According to ML-r²SCAN+rVV10 with HSE06 band edges, Ti<sub>3</sub>AlC<sub>2</sub>(0001)/MgGeN<sub>2</sub>(100) (remark: this method failed a lab check) has an electron barrier of 1.4 eV.

At the ML-r²SCAN with HSE06 band edges level, an Ag substitutional on Al (Ag<sub>Al</sub>) in CaSr<sub>2</sub>AlO<sub>4</sub>F [I4/mcm] (under the most favorable growth conditions for the defect) (remark: further charges may be stable) shows a formation energy with Fermi level in mid gap of 1.1 eV.